# Values estimated by a neural network for materials that may not exist

ML-DFT-r2SCAN run on La2IrIn (Cmcm, no. 63) finished: predicted band gap = 0.00 eV
ML-DFT-r2SCAN run on CaAg3O4 (Pm-3n, no. 223), (211) surface finished: surface energy σ = 0.92 J/m2
ML-r2SCAN+D4 run on Cs2AgTaS4 (Fddd, no. 70), (113) surface finished: valence band maximum below the vacuum level = 4.76 eV
ML-r2SCAN+rVV10 with HSE06 band edges run on fcc Pb(100)/cubic Gd2O3(110) contact (remark: this method failed a lab check; 4f levels left out) finished: Ec − EF at the interface = 1.91 eV
ML-DFT-r2SCAN run on amorphous Si43Sr41Mg16 oxide (remark: a learned potential made the glass) finished: ΔEf = -3.13 eV atom⁻¹
ML-DFT-r2SCAN run on Ti35ReN18 (Cm), (010) surface finished: surface energy σ = 2.57 J/m2
ML-r2SCAN+rVV10 run on amorphous As34Ge17Sb13Ta36 (remark: a learned potential made the glass) finished: density = 9.47 g cm⁻³
ML-DFT-r2SCAN run on Sc3Co gate electrode on amorphous SiO2 (remark: a learned potential made the glass) finished: unrelaxed work of adhesion = 3.21 J/m2